Estimates for ideal, clean interfaces

crystal  method  remark  work of interfacial separation [J m-2]
P4/mcc TaTe4(110) on P-3m1 Pr2O3(01-11)  ML-r2SCAN+rVV10  this method failed a lab check: work of separation  0.68
FeNi3(110)/HfSi2(021)  ML-r2SCAN+rVV10  -  4.33
Ga(100)/GaP(111)A  ML-r2SCAN+rVV10  this method failed a lab check: work of separation  1.29
Er(0001)/VRh3(111)  ML-r2SCAN+rVV10  -  4.16